ML estimates for known or invented materials (not first-principles results):

Task: estimate the ML-HSE06 + SOC result for the AlAs/ZnSe0.9375Te0.0625 interface, strained to In0.3125Al0.6875P (001) (remark: this method failed a lab check).
Answer: hole barrier from the first layer into the second 0.29 eV

Q: What does ML-HSE06 + SOC give for Zn0.4375Cd0.5625S/In0.9375Al0.0625As0.5P0.5 on GaAs(001) (remark: this method failed a lab check)?
A: The hole barrier from the first layer into the second is -1.43 eV.

Q: What does ML-HSE06 + SOC give for the In0.9375Al0.0625As0.875Sb0.125/AlAs0.375Sb0.625 interface, strained to InAs0.6875P0.3125 (001) (remark: this method failed a lab check)?
A: The hole barrier from the first layer into the second is 0.12 eV.

Task: estimate the ML-HSE06 + SOC result for the CdS0.25Se0.4375Te0.3125/AlAs interface, strained to InP (001) (remark: this method failed a lab check).
Answer: hole barrier from the first layer into the second -0.04 eV